Machine-learning estimates, not calculations

Compound, Theory, Remark, W_sep [J/m^2]
Pm-3m ScPt(111) on Pn-3m SiC2N4(111), surrogate r2SCAN+rVV10, this method failed a lab check: work of separation, 1.8